Task: estimate the ML-r2SCAN+rVV10 result for α-In2Se3 monolayer (tetrahedral In down) on a Ca2N electrode.
Answer: unrelaxed work of separation 3.06 J/m²

Task: estimate the ML-r2SCAN+rVV10 with HSE06 band edges result for Fm-3m TbAs(100) on Imma SiB3(010) (remark: this method failed a lab check; 4f levels left out).
Answer: electron barrier 0.75 eV